# Machine-learning estimates for real and hypothetical materials (not calculations)

CuMn2O4(O2)2 in Fddd by ML-r2SCAN and HSE06 → electronic permittivity 4.52
SrLaZnSbO6 in Pc, temperature: 300 by ML-r²SCAN → mean lattice thermal conductivity with one isotope of each element at 300 K by the Boltzmann equation in r2SCAN 2.79 W/(m K)
NiAl (110)/BaO-terminated cubic perovskite-type BaTiO3 (001) interface by ML-r2SCAN+rVV10 with HSE06 band edges → electron barrier 0.48 eV
I4/mmm TiAl3(112) on Pnma ScAlO3(001) by ML-r2SCAN+rVV10 with HSE06 band edges (remark: this method failed a lab check) → electron barrier 2.30 eV
rhombohedral KGdSe2(10-14) surface in R-3m, from the bulk band edges by ML-r²SCAN → ionization energy 4.96 eV
monoclinic NiBi2InSe4 in Cm, neutral V_Ni, Ni-rich by ML-r²SCAN → defect formation energy 0.23 eV
ordered inverse spinel Mg2TiO4, Cl_O by ML-HSE06 (remark: further charges may be stable) → transition level above valence band (+1/0) 4.11 eV
monoclinic Ba2PdUO6(201) surface in C2/m by ML-r²SCAN → ionization energy 4.14 eV
GaAsSb (Sb fraction 0.4375)/In0.625Al0.1875Ga0.1875As0.1875P0.8125 interface grown on GaAs(001) by ML-HSE06 + SOC (remark: this method failed a lab check) → electron barrier from the first layer into the second -0.04 eV
glassy In44Te15Se41 by ML-r2SCAN with HSE06's shift (remark: a learned potential made the glass; this method failed a lab check) → estimated Tauc gap 0.97 eV
cubic TiFeRuSi in F-43m, B_Si by ML-r2SCAN with HSE06 band edges (remark: further charges may be stable) → transition level above valence band (+1/0) 0.06 eV
orthorhombic MgHg2Se2S in Cmc21 by ML-r2SCAN and r2SCAN+rVV10 → static permittivity 14.3
Fe(110) on Mg-ended MgB2(0001) (aluminium diboride structure) by ML-r2SCAN+rVV10 (remark: this method failed a lab check) → work of separation 3.18 J/m²
rhombohedral K3Na9BiNb3O16 in R3m by ML-r²SCAN → static permittivity 10.3
tetragonal SrFe2Ge4 in I4/mmm by ML-r²SCAN → estimated band gap 0.00 eV
TaTeS2 in Pmmn by ML-r2SCAN+rVV10 (remark: without LO-TO splitting) → top optical phonon 399 cm-1